tetragonal Nb6CoPd (P4/mmm) was studied in ML-r2SCAN meta-GGA, where its estimated band-gap energy equals 0.00 eV.